# Properties predicted by machine learning for real and hypothetical materials

With ML-r2SCAN, we obtain for W13SrP9 (P-6m2, #187) a Drude plasma frequency of 2.41 eV.
With ML-r²SCAN+rVV10, we obtain for the In(101)/B-ended Mo2B(001) (CuAl2 type) interface (remark: this method failed a lab check) a work of separation of 1.98 J/m².
With ML-r²SCAN+rVV10 with HSE06 band edges, we obtain for the N_Se defect in Cd3SeS2 (Fdd2, #43) (remark: further charges may be stable) a trap level Et − Ev (0/-1) of 0.42 eV.
With ML-TASK, we obtain for LiLuS2 (R-3m) an estimated E_gap of 3.26 eV.
Calculations on amorphous Bi2O3-SiO2-Nb2O5 (molar ratio 68.4:24.6:7) with ML-r²SCAN+rVV10 (remark: a learned potential made the glass) yield an elastic modulus of 48.9 GPa.
With ML-r²SCAN+rVV10 with HSE06 band edges, we obtain for monolayer SnS2 on TaSe2 (remark: this method failed a lab check) an electron injection barrier of 0.65 eV.
With ML-r²SCAN+rVV10, we obtain for the (111) FeLi3Ge2 surface (Cmmm, #65) a surface energy per unit area of 0.82 J/m².
With ML-r²SCAN+rVV10, we obtain for Zn2P2Se6 (C2/m) an enthalpy of formation of -0.36 eV atom⁻¹.
With ML-r2SCAN, we obtain for Cd(B3)2 (C2) a conduction-band effective mass of 0.39 mₑ.
Calculations on hafnium germanate (I41/amd, #141) with ML-r2SCAN yield a low-frequency dielectric constant of 13.4.
With ML-r2SCAN, we obtain for Pt2Ni2InNaS6 (P63mc, #186) a low-frequency dielectric constant of 14.4.
With ML-r2SCAN, we obtain for the (210) surface of Fe2ZrAl (Fm-3m) a surface energy per unit area of 1.82 J/m².
Calculations on a-SiO2/(Pm,V)Ox/a-HfO2 (Pm:V = 75:25 in the interlayer) with ML-r2SCAN (remark: a learned potential made the glass; this method failed a lab check; the HfO2 is largely crystalline) yield a ΔVth of -0.419 V.
Calculations on V4Li2O11 (C2/m, #12) with ML-r2SCAN (remark: without LO-TO splitting) yield a top zone-centre optical mode of 1070 1/cm.
Calculations on RuB2 on InAlAs2(001) with ML-r²SCAN with HSE06 band edges (remark: this method failed a lab check) yield an electron injection barrier of 0.52 eV.
With ML-r2SCAN, we obtain for ScCo2 on InAs(110) an interfacial energy per unit area (γ_int) of 0.22 J/m².